According to ML-HSE06, Zn8Cu15Ge4Rh5 (space group I4/mmm) has a predicted E$_g$ of 0.00 eV. At the ML-r2SCAN+rVV10 level, a-Si$_{0.82}$W$_{0.18}$O$_{1.781}$N$_{0.266}$ (remark: a learned potential made the glass) shows an energy of formation ΔE$_f$ of -2.53 eV per atom. According to ML-GGA-PBEsol, the (111) face of tetragonal Co$_2$N (dicobalt nitride) (space group #136) has a surface energy σ of 1.66 J m-2. According to ML-r²SCAN, NdRh3S6 (space group Pnma, #62) has a shear modulus G of 58 GPa.